Estimated by a model fitted to DFT

ML-predicted HSE run on wurtzite GaN [P63mc], vacancy of Ga next to a vacancy of Ga (remark: shallow levels aren't counted) finished: transition level above valence band (+1/0) = 0.5 eV
estimated HSE run on 4H-CSi, Si-Na pair (Si_C–Na_i) finished: binding energy (positive if they attract) (Fermi level at the valence band's top) = -0.03 eV
ML-HSE run on low quartz (O2Si), Cd-P pair (Cd_Si–P_O) finished: binding energy (positive if they attract) (Fermi level at the conduction band's bottom) = -0.89 eV
ML-estimated HSE run on ferroelectric orthorhombic HfO2, Sr-W pair (Sr_Hf–W_Hf) (remark: shallow levels aren't counted) finished: transition level above valence band (-6/-8) = 5.96 eV